Estimated by a model fitted to DFT

| formula | symmetry | case | method | remark | result |
|---|---|---|---|---|---|
| tetragonal ZrO2 | - | vacancy-mediated I_O (V_O partner) with charge +3 | estimated r2SCAN | - | rate-limiting migration barrier 2.08 eV |
| Pt | - | Au_Pt with a neighbouring V_Pt, fcc | ML-predicted r2SCAN | - | rate-limiting migration barrier 1.47 eV |
| α-quartz SiO2 | P3221 | Se at a site normally held by O with the Na_i defect as its nearest neighbour | ML-estimated HSE06 | shallow levels aren't counted | +1/-1 charge-state transition energy above the VBM 6.19 eV |
| 3C-SiC | F-43m | nearest-neighbor pair of a Cu_i interstitial and phosphorus replacing a silicon atom | ML-HSE06 | - | charge-conserving binding energy for P_Si(+1) + Cu_i(+1) → P_Si–Cu_i(+2) -0.43 eV |